Estimated by a model fitted to DFT

Compound; Symmetry; Case; Method; Remark; Result
corundum (Al2O3); -; Ca_Al-Fe_Al complex; estimated HSE06; -; defect-pair binding energy for Ca_Al(-1) + Fe_Al(-1) → Ca_Al–Fe_Al(-2) -0.31 eV
wurtzite GaN; -; Fe substituting for Ga beside Cl on the N site; ML-HSE06; -; binding energy of the pair in charge state +2 0.13 eV
HfO2; Pca21; H interstitial immediately neighbouring substitutional Ca on the Hf site; estimated HSE06; -; neutral binding energy 4.68 eV
4H-SiC; -; P on Si's site next to interstitial Li; ML-predicted HSE06; shallow levels aren't counted; transition level above valence band (+2/0) 2.4 eV
quartz-type GeO2; -; C atom occupying an O site next to a Fe interstitial; ML-predicted HSE06; -; binding energy of the complex formed via C_O(0) + Fe_i(0) → C_O–Fe_i(0) 2.02 eV
monoclinic ZrO2; -; nearest-neighbour configuration of Mo at a site normally held by Zr and As occupying one O site; surrogate HSE06; -; pair binding energy (As_O(+1) + Mo_Zr(+2) → As_O–Mo_Zr(+3)) 0.3 eV
Hf0.5Zr0.5O2 in hafnia's polar orthorhombic form, with Hf and Zr in alternate (001) planes; -; one Fe atom in place of a host Hf atom as a nearest neighbour of W at a site normally held by Zr; ML-predicted HSE06; shallow levels aren't counted; transition level above valence band (0/-1) 3.42 eV
β-Ga2O3; -; B_Ga-In_Ga complex; ML-predicted HSE06; -; pair binding energy for a Fermi level at mid-gap 0.16 eV
Si; -; Ta_Si bound to a nearest-neighbour Si vacancy in charge state -1, diamond-cubic; surrogate r2SCAN; -; energy barrier for diffusion (excluding formation) 2.27 eV